Estimates, from a fitted model

Columns: ML-estimated room-temperature resistivity [μΩ·cm]; ML-estimated thermal conductivity k [W/(cm K)]; ML-estimated formation enthalpy per atom [eV per atom]
As₀.₀₈Sb₀.₉₂, 74 0.092 -0.04
NdPt₂B₂Zn, 52 0.172 -0.68
HfTiSiSn, 52 0.173 -0.66
PbPd₂Ca₂, 25.4 0.299 -0.70
La2Co2Ga2Si, 147 0.0287 -0.60
AgS4V2, 618 0.0121 -0.82
Co₂YbGe₂, 34.3 0.252 -0.55
SmB₂Rh₂C, 66 0.189 -0.61
Co₃Sb₀.₉N₀.₁, 108 0.091 -0.05
Ta₅CGe₃, 110 0.093 -0.50
Pt₄Eu₃Si₄ (#217), 167 0.062 -1.07
IrSb, 32.8 0.283 -0.33
PrBi₁₂Co₄, 135 0.0341 -0.08
HoTi2Ge2, 86 0.122 -0.79
Bi₂YbSm₆, 142 0.0117 -0.60
FeGa₄La, 74 0.106 -0.44
MgTi₄, 73 0.134 0.03
Ag₀.₀₁Ru₄.₉₉Si₃, 103 0.089 -0.47
Al5Ge3, 32.2 0.259 -0.07
Ag₀.₄Ni₀.₆, 11.9 0.64 0.11
CuLaGe₂ (#63), 45.9 0.181 -0.64
Ga₃Au₅In₂Ca, 27.6 0.274 -0.37
MnAs₂, 168 0.0477 -0.27
LiNi2Se2, 122 0.081 -0.56